Task: estimate the ML-r²SCAN result for tetragonal ZnGa₃Cu₁₂ (No. 123).
Answer: solar absorptivity of the opaque material 19.5 %

Task: estimate the ML-r²SCAN result for orthorhombic PdRhTa₆ (No. 74).
Answer: solar absorptivity of the opaque material 34.6 %

Q: What does ML-r²SCAN give for tetragonal IrMgSc₄ (No. 123)?
A: The solar absorptivity of the opaque material is 44.5 %.

Task: estimate the ML-r²SCAN result for ScZrGa4 (Immm).
Answer: solar absorptivity of the opaque material 45.3 %